Neural-network predictions for materials that may not exist (not calculations).

Q: What does ML-r2SCAN with hybrid band edges give for amorphous Hf0.6B0.4O1.8 in contact with InSb (remark: a learned potential made the glass; this method failed a lab check)?
A: The conduction-band offset ΔE_c (Hf0.6B0.4O1.8 relative to InSb) is 3.7 eV.

Q: What does ML-r2SCAN with hybrid band edges give for amorphous Ti0.9Tb0.1O1.95 in contact with SiGe3 (remark: a learned potential made the glass; this method failed a lab check; 4f levels left out)?
A: The conduction-band offset ΔE_c (Ti0.9Tb0.1O1.95 relative to SiGe3) is 0.8 eV.

Task: estimate the ML-r2SCAN with hybrid band edges result for amorphous La0.8Y0.2O1.29N0.14 on 4H-SiC (remark: a learned potential made the glass; this method failed a lab check).
Answer: conduction-band offset ΔE_c (La0.8Y0.2O1.29N0.14 relative to 4H-SiC) 0.0 eV

Q: What does ML-r2SCAN with hybrid band edges give for amorphous Sm2O3 on GaAs (remark: a learned potential made the glass; this method failed a lab check; 4f levels left out)?
A: The conduction-band offset ΔE_c (Sm2O3 relative to GaAs) is 1.6 eV.